{"compound": "LaMg2(100)/AlSb(100) contact, fit 2", "method": "ML-r2SCAN+rVV10 with HSE06 band edges", "remark": "this method failed a lab check", "n-type barrier height [eV]": 0.72}
{"compound": "Fm-3m Al(100) on Cmcm Gd3NbO7(010)", "method": "ML-r2SCAN+rVV10 with HSE06 band edges", "remark": "this method failed a lab check; 4f levels left out", "n-type barrier height [eV]": 0.95}
{"compound": "body-centered cubic W(110)/In6S7(001) contact", "method": "ML-r2SCAN+rVV10 with HSE06 band edges", "remark": "this method failed a lab check", "n-type barrier height [eV]": 0.10}
{"compound": "WC(10-10)/CsS(011) contact", "method": "ML-r2SCAN+rVV10 with HSE06 band edges", "remark": "this method failed a lab check", "n-type barrier height [eV]": 2.39}
{"compound": "V5Si3(101)/AlGa3N4(010) [wurtzite (11-20)] contact", "method": "ML-r2SCAN+rVV10 with HSE06 band edges", "remark": "this method failed a lab check", "n-type barrier height [eV]": 1.26}
{"compound": "Co2MnSi(111)/Sc2O3(110) contact", "method": "ML-r2SCAN+rVV10 with HSE06 band edges", "remark": "this method failed a lab check", "n-type barrier height [eV]": 1.68}
{"compound": "Sc2C(0001)/Zr2N2S(0001) contact", "method": "ML-r2SCAN+rVV10 with HSE06 band edges", "remark": "this method failed a lab check", "n-type barrier height [eV]": -0.31}
{"compound": "Pm-3m FeCo(110) on P-3m1 CaMg2N2(0001)", "method": "ML-r2SCAN+rVV10 with HSE06 band edges", "remark": "this method failed a lab check", "n-type barrier height [eV]": 2.40}